Output of a DFT surrogate for known or invented materials (not calculations):

KIn (#2) / ML-r²SCAN / interband ε2 (2 eV) 14
Sr₂MgAg₂ (#127) / ML-r²SCAN / interband ε2 (2 eV) 7
ScMnIn (#187) / ML-r²SCAN / interband ε2 (2 eV) 14
Ba₂Cu₄GeBi₃ (#115) / ML-r²SCAN+rVV10 / interband ε2 (2 eV) 10
TiMn₁₂Re₂Ir₂Pt₁₀ (#8) / ML-r²SCAN / interband ε2 (2 eV) 31
MgTa₂Hf₉ (#70) / ML-r²SCAN / interband ε2 (2 eV) 20
ZrPt₂Si (#139) / ML-r²SCAN / interband ε2 (2 eV) 23
La4PdFe3 (Pmm2) / ML-r²SCAN / interband ε2 (2 eV) 21
HfRhGe (Pnma) / ML-r²SCAN / interband ε2 (2 eV) 22
Ag₆ZnAl₅ (#65) / ML-r²SCAN / interband ε2 (2 eV) 18
La₆NiAg₅ (#156) / ML-r²SCAN / interband ε2 (2 eV) 14
HfZr₃Ga₇Fe₁₄ (#157) / ML-r²SCAN / interband ε2 (2 eV) 22
SrPtIn₂ (#139) / ML-r²SCAN+rVV10 / interband ε2 (2 eV) 14
Ca₃Ga₃AgGe₂Au₇ (#166) / ML-r²SCAN / interband ε2 (2 eV) 16
Ba₂Pt₄Sn₃Ga (#115) / ML-r²SCAN / interband ε2 (2 eV) 14
shandite-type Rh₃Pb₂S₂ / ML-r²SCAN / interband ε2 (2 eV) 16